Machine-learning estimates, not calculations

* hexagonal GaN, one Ge atom in place of a host Ga atom with the Se-on-N substitution as its nearest neighbour: estimated HSE06 energy lowering upon pairing, Ge_Ga(+1) + Se_N(+1) → Ge_Ga–Se_N(+2) -0.7 eV
* rhombohedral perovskite LaAlO3, Hf at an Al site next to an extra, interstitial K atom: surrogate HSE06 (remark: shallow levels aren't counted) ε(+2/0) above the valence band maximum 5.33 eV
* HfO$_{2}$ (hafnium oxide) (space group Pca2$_{1}$, orthorhombic), pair made of the H interstitial and the vanadium interstitial: ML-predicted HSE06 complex binding energy (H$_\text{i}^{•}$ + vanadium$_\text{i}^{•}$ → (H$_\text{i}$–vanadium$_\text{i}$)$^{••}$, positive means attraction) -0.01 eV
* monoclinic ZrO2, Ca_Zr-O_Zr complex: estimated HSE06 complex binding energy, Ca_Zr(-2) + O_Zr(-2) → Ca_Zr–O_Zr(-4) 0.05 eV
* β-Ga2O3, C occupying one O site and P on the O sublattice side by side: surrogate HSE06 neutral-state association energy 1.79 eV
* WSe2, interstitial Ti atom carrying total charge +1, bulk 2H: ML-estimated r2SCAN rate-limiting migration barrier 1.65 eV
* IGZO (space group P2/m), antisite Zn on the Ga sublattice next to the vanadium interstitial, an ordered alloy: estimated HSE06 (remark: shallow levels aren't counted) (2+/+) CTL above the VBM 2.29 eV
* CuAu-I ordered InGaAs2, nearest-neighbour pair of Mo occupying one In site and interstitial Ga, an ordered alloy: surrogate HSE06 binding energy of the neutral pair 0.77 eV
* zinc-blende ZnSe, complex of C substituting for Se and the P_Se substitutional defect at nearest-neighbour separation: ML-estimated HSE06 binding energy (positive if they attract) (C_Se(0) + P_Se(-1) → C_Se–P_Se(-1)) 0.57 eV
* Hf0.5Zr0.5O2 in hafnia's polar orthorhombic form, with Hf and Zr in alternate (001) planes, B_Hf-Ga_Zr pair: ML-HSE06 (remark: shallow levels aren't counted) -2/-4 charge-state transition energy above the VBM 5.3 eV
* rutile (TiO2), tin in place of one titanium atom beside magnesium substituting for titanium: ML-estimated HSE06 binding energy (positive if they attract) (between neutral defects) 0.07 eV
* α-quartz SiO2 (space group P3221), B_Si-Ca_Si pair: ML-estimated HSE06 complex binding energy for total charge -1 1.76 eV
* cubic BN, Al on the B site paired with Ga substituting for B: estimated HSE06 binding energy (positive if they attract) (Al_B(0) + Ga_B(0) → Al_B–Ga_B(0)) -0.3 eV
* AlN (space group P63mc), Ta interstitial, q = +3, wurtzite: estimated r2SCAN migration barrier 1.71 eV
* ZrSiO4 (space group I41/amd), migration of interstitial As, zircon-type, charge -1: estimated r2SCAN migration barrier 0.65 eV
* α-quartz GeO2, K substituting for Ge directly beside one Ag atom in place of a host Ge atom: surrogate HSE06 (remark: shallow levels aren't counted) (-2/-3) level measured from the valence band maximum 3.7 eV
* SiC (space group F-43m), Hf migration by the vacancy mechanism, 3C, on Si's site, paired with a vacancy of Si, charge -2: estimated HSE06 long-range migration barrier 4.12 eV
* rock-salt MgO, one Ti atom in place of a host Mg atom paired with one In atom in place of a host Mg atom at nearest-neighbour distance: surrogate HSE06 (remark: shallow levels aren't counted) thermodynamic charge transition level (0/-1) from the valence band 6.46 eV
* diamond, complex of a Ca_C substitution and substitutional Si on the C sublattice: ML-estimated HSE06 (remark: shallow levels aren't counted) CBM-referenced depth of ε(+2/+1) 4.81 eV
* α-Al2O3, interstitial Cu atom and the Al monovacancy side by side: ML-HSE06 reaction energy gain for v_Al(0) + Cu_i(+2) → v_Al–Cu_i(+2) 2.79 eV
* zinc-blende InP, Cu in place of one In atom paired with N in place of one P atom: ML-predicted HSE06 complex binding energy with E_F at the valence band's top 0 eV
* hexagonal La2O3, Al atom occupying a La site paired with Cl on the O site: ML-HSE06 binding energy associated with Al_La(0) + Cl_O(+3) → Al_La–Cl_O(+3) 1.17 eV
* silicon, complex of Ni at an interstitial site and the Pt_Si substitutional defect at nearest-neighbour separation: surrogate HSE06 (remark: shallow levels aren't counted) location of ε(0/-1) above the valence band edge 0.82 eV
* orthorhombic Si2N2O, P_Si-S_N complex: ML-predicted HSE06 binding energy (positive if they attract) (P_Si(-1) + S_N(+1) → P_Si–S_N(0)) 2.28 eV